Estimated by a model fitted to DFT

Pm-3m HoTl(111) on an I4/mcm Zr$_2$Ni(110) substrate; ML-estimated r2SCAN+rVV10; ideal work of separation (W$_{sep}$): 3.14 J/m^2
P63/mmc Dy(0001) on Fm-3m PtSn2(110); ML-estimated r2SCAN+rVV10; ideal work of separation (W$_{sep}$): 2.62 J/m^2